{"formula": "1L BiOBr/Fe(110)", "xc": "ML-r2SCAN+rVV10", "ideal work of separation (unrelaxed) [J/m2]": 0.62}
{"formula": "1L PbI2/Ru(10-10)", "xc": "ML-r2SCAN+rVV10", "ideal work of separation (unrelaxed) [J/m2]": 1.03}
{"formula": "1L SnS2/Ti3C2Cl2", "xc": "ML-r2SCAN+rVV10", "ideal work of separation (unrelaxed) [J/m2]": 0.23}
{"formula": "1L MoSi2N4/NbN(100)", "xc": "ML-r2SCAN+rVV10", "ideal work of separation (unrelaxed) [J/m2]": 0.66}
{"formula": "1L GeSe/Ir(111)", "xc": "ML-r2SCAN+rVV10", "ideal work of separation (unrelaxed) [J/m2]": 2.07}
{"formula": "1L MoSSe (S side down)/Td-MoTe2", "xc": "ML-r2SCAN+rVV10", "ideal work of separation (unrelaxed) [J/m2]": 0.28}
{"formula": "1L ZrSe2/Bi(01-12)", "xc": "ML-r2SCAN+rVV10", "ideal work of separation (unrelaxed) [J/m2]": 0.37}
{"formula": "monolayer α-In2Se3 (octahedral In down) on Al(110)", "xc": "ML-r2SCAN+rVV10", "ideal work of separation (unrelaxed) [J/m2]": 1.70}